These calculated values have been blurred a little, so none is exact.

The E_b for neutral defects (> 0 is attractive) for Sn on a lattice site adjacent to an interstitial C atom (Sn_{Si}–C_{i}) in c-Si, according to approximate HSE06 hybrid DFT, is about 0.29 eV.
Note on the Rh Σ11(332) GB (form II) with C_i (site 1) + H_i (site 2) + S_Rh (loose site) + C_Rh (tight site): E_seg per defect with approximate r²SCAN (Ansatz, on a learned potential's structure, mesh ang: 45) is about -0.22 eV.
Method: approximate r2SCAN meta-GGA; property: shift in band alignment of Al0.25Ga0.75N with respect to GaN; structure: boron substituted for aluminum or gallium at the interface between Al0.25Ga0.75N and the GaN(0001) substrate (sheet concentration of 2.85×10¹⁴ atoms/cm²); value: about -0.01 eV.
The approximate r2SCAN meta-GGA prediction for the (2+/0) transition level above the valence band of Se at the As position adjacent to Se at the As position (Se_{As}–Se_{As}) in zincblende GaAs (F-43m, #216) (remark: the host may rearrange around Se_As–Se_As(0); at or just beyond a band edge in HSE06) is 1.4 eV.
For reference, the approximate r²SCAN+rVV10 with HSE06 band edges hole barrier height for a Fm-3m TiC(100)/Pnma BaI2(100) stack (remark: this method failed a lab check: a barrier's change between two metals on one substrate) is 2.27 eV.
The approximate r2SCAN meta-GGA number for the energy of the Ga-site substitutional defect in the first atomic layer on the In0.5Ga0.5P side, relative to the primary interface site of tin substituted for gallium or indium at the interface between In0.5Ga0.5P and the GaAs(001) substrate (sheet concentration of 1.56×10¹⁴ atoms/cm²) is about 0.1 eV.
For 1L-MoTe2/TiN(100), the approximate r²SCAN+rVV10 unrelaxed work of separation W_sep is 0.8 J m⁻².
The approximate HSE06 hybrid DFT result for the (2+/+) double donor level above the valence band of O at the F position adjacent to Y at the Ca position (O_{F}–Y_{Ca}) in fluorite CaF2 (remark: the host may rearrange around O_F–Y_Ca(+2)) is 1.77 eV.
Approximate r2SCAN meta-GGA interface segregation energy E_seg with respect to bulk Ge for Al substituting for Ge at the interface between GaAs and the Ge(001) substrate (sheet concentration of 0.78×10¹⁴ atoms/cm²): -0.74 eV.
